{"compound": "non-crystalline Si₀.₈Al₀.₂O₁.₉", "method": "an ML model of a learned potential", "density [g/cm³]": 2.25}
{"compound": "junction between GaAs and ZnTe grown on ZnTe(001)", "method": "ML-HSE06 + spin-orbit coupling", "remark": "this method failed a lab check", "hole barrier from the first layer into the second [eV]": 0.37}
{"compound": "interface between crystalline Ru and a-SiO₂", "method": "ML-r2SCAN", "remark": "a learned potential made the glass; this method failed a lab check", "effective work function [eV]": 4.59}
{"compound": "γ-TaON", "system": "carbon replacing oxygen (C_O), under the most favorable growth conditions for the defect", "method": "ML-r2SCAN with HSE06 band edges", "remark": "further charges may be stable", "formation energy with Fermi level in mid gap [eV]": 3.19}
{"compound": "cubic LiCl (100) covered by cubic KCl (100)", "method": "ML-r2SCAN+rVV10", "remark": "this method failed a lab check", "work of separation [J/m²]": 0.22}
{"compound": "amorphous Si76Sr20Ti4 oxide", "method": "an ML model of a learned potential", "density [g/cm³]": 2.70}
{"compound": "K (110)/LaInO₃ (100) (orthorhombic perovskite structure) interface", "method": "ML-r2SCAN+rVV10", "remark": "this method failed a lab check", "work of separation [J/m²]": 0.83}
{"compound": "junction between β-Al₀.₅In₀.₂₅Ga₁.₂₅O₃ and β-Al₁.₅In₀.₂₅Ga₀.₂₅O₃ grown on β-Al₁.₅In₀.₂₅Ga₀.₂₅O₃(001)", "method": "an ML model of a dielectric-dependent hybrid + spin-orbit coupling", "remark": "this method failed a lab check", "electron barrier from the first layer into the second [eV]": 0.71}
{"compound": "MgCaPtO₃", "space_group": "No. 44", "method": "ML-r2SCAN", "static dielectric constant": 15.0}
{"compound": "Er₄CuS₃", "space_group": "No. 65", "system": "(201) slab", "method": "ML-r2SCAN", "surface energy [J/m²]": 0.83}
{"compound": "a-Ni₀.₅Ta₀.₂₅Al₀.₁Si₀.₁₅", "method": "ML-r2SCAN", "remark": "a learned potential made the glass", "formation energy [eV/atom]": -0.34}
{"compound": "monolayer MoSi2N4 on PdBi2", "method": "ML-r2SCAN+rVV10", "unrelaxed work of separation [J/m²]": 0.31}